Estimated by a model fitted to DFT

gadolinium oxide (110) with a tetrairon nitride (110) overlayer / ML-predicted r2SCAN+rVV10 (remark: this method failed a lab check: work of separation) / work of separation: 2.52 J/m²